Estimated by a model fitted to DFT

## rutile SnO2 [P42/mnm], Na on Sn's site next to Ti on Sn's site
ML-estimated HSE06 results
remark: shallow levels aren't counted
+2/+1 level relative to the VBM: 0.17 eV

## baddeleyite (ZrO2), nearest-neighbor pair of interstitial Na and an extra, interstitial Co atom
estimated HSE06 results
remark: shallow levels aren't counted
+2/+1 ionization level above the VBM: 3.8 eV

## zinc-blende SiC, molybdenum in place of one carbon atom paired with a V_Si vacancy
ML-HSE06 results
remark: shallow levels aren't counted
energy of the 0/-1 transition above the valence band top: 1.88 eV

## tetragonal SrTiO3, Sb on Sr's site next to Sr on Ti's site
surrogate HSE06 results
remark: shallow levels aren't counted
thermodynamic charge transition level (+3/+1) from the valence band: 0.89 eV

## monoclinic HfO2, nearest-neighbour pair of a single Si atom replacing O and In occupying one Hf site
surrogate HSE06 results
remark: shallow levels aren't counted
ε(-1/-2) above the valence band maximum: 3.55 eV

## ceria (CeO2) [Fm-3m], nearest-neighbor pair of substitutional Y on the Ce sublattice and As substituting for Ce
ML-predicted HSE06 results
remark: shallow levels aren't counted
transition level above valence band (+1/0): 0.79 eV

## α-Al2O3, complex of Cl in place of one O atom and I at an O site
ML-predicted HSE06 results
remark: shallow levels aren't counted
transition level for +3/+2 relative to the VBM: 0.41 eV

## diamond-cubic germanium [#227], defect pair of the vanadium interstitial and the Cr interstitial
ML-HSE06 results
remark: shallow levels aren't counted
double donor level (+2/+1) above E_v: 0.15 eV

## β-Ga2O3, Li_Ga-Ni_i complex
ML-predicted HSE06 results
remark: shallow levels aren't counted
transition level for +2/+1 relative to the VBM: 0.6 eV

## 2H-MoS2, Li on Mo's site next to Ta on Mo's site
ML-estimated HSE06 results
remark: shallow levels aren't counted
0/-1 level, VBM-referenced: 0.22 eV

## zinc-blende GaAs, Se atom occupying an As site next to W replacing a Ga atom
ML-estimated HSE06 results
remark: shallow levels aren't counted
E(+2/+1) − E_VBM: 0.6 eV

## wurtzite AlN, first-neighbour pair formed by a vacant N site and the As-on-N substitution
estimated HSE06 results
remark: shallow levels aren't counted
transition level above valence band (-1/-2): 5.37 eV

## hexagonal BN, C_B-In_B complex
ML-estimated HSE06 results
remark: shallow levels aren't counted
E(+1/0) − E_VBM: 3.68 eV

## cubic Sc2O3 [Ia-3], first-neighbour pair formed by Ga on the Sc sublattice and substitutional N on the O site
ML-HSE06 results
remark: shallow levels aren't counted
+4/+3 level, VBM-referenced: 1.12 eV

## fluorite CaF2, B on Ca's site next to Ge on Ca's site
estimated HSE06 results
remark: shallow levels aren't counted
-1/-3 thermodynamic level (from VBM): 8.08 eV

## β-Si3N4, complex of Ba replacing a Si atom and a vacant Si site
estimated HSE06 results
remark: shallow levels aren't counted
-4/-5 thermodynamic level (from VBM): 4.12 eV

## rutile GeO2, Ti on Ge's site next to Y on Ge's site
ML-HSE06 results
remark: shallow levels aren't counted
transition level above valence band (+1/0): 0.3 eV

## HfZrO4 [Pc], single Be interstitial adjacent to one In atom in place of a host Zr atom, an ordered alloy
ML-estimated HSE06 results
remark: shallow levels aren't counted
+1/-1 level relative to the VBM: 4.58 eV

## hafnon, HfSiO4, Al on Hf's site next to Zr on Hf's site
ML-predicted HSE06 results
remark: shallow levels aren't counted
-1/-2 level, VBM-referenced: 6.42 eV

## α-quartz SiO2, P on the Si site next to Sr on the Si site
ML-HSE06 results
remark: shallow levels aren't counted
transition level above valence band (-1/-3): 7.35 eV

## zinc-blende CdTe, Cd_Te-Fe_i pair
ML-predicted HSE06 results
remark: shallow levels aren't counted
transition level for +3/+2 relative to the VBM: 0.29 eV

## litharge-type SnO, complex of C on the Sn site and a Ga_Sn substitution
estimated HSE06 results
remark: shallow levels aren't counted
position of the +1/-1 level above the VBM: 0.47 eV

## wurtzite GaN, Ti on the Ga sublattice in the first coordination shell of interstitial Be
surrogate HSE06 results
remark: shallow levels aren't counted
E(+2/+1) − E_VBM: 2.88 eV

## wurtzite ZnO, O monovacancy directly beside a single C interstitial
ML-estimated HSE06 results
remark: shallow levels aren't counted
transition level above valence band (+1/0): 1.91 eV